Crystal & Space group & Theory & Remark & Result \\
\hline
C23H27BrO4 & #1 & ML-r²SCAN+rVV10 & - & band gap pressure coefficient -80 meV/GPa \\
Al4 Ga2 Na1 Pt1 & #123 & ML-r²SCAN & - & D(EF) with spin-orbit interaction 0.234 per eV per atom \\
Ti2PTe2 & R-3m & ML-r²SCAN & - & crystal binding energy relative to isolated atoms 4.47 eV atom⁻¹ \\
K2 N1 O2 P1 & #36 & ML-r²SCAN & - & strongest infrared line wavenumber 1057 1/cm \\
Co1 O9 S3 & #9 & ML-r²SCAN+U and HSE06 & - & max. e31,f (clamped film) 0.146 C m⁻² \\
YB12/AlP(001) contact & - & ML-r²SCAN with HSE06 band edges & this method failed a lab check & Schottky barrier Φp 1.81 eV \\
Ba3 Co4 K7 O22 Pa3 & #62 & ML-HSE06 & - & double refraction 0.083 \\
Zr2Pt2InBi & I-42d & ML-r²SCAN & - & maximum shear piezoelectric charge constant 1.02 pC/N \\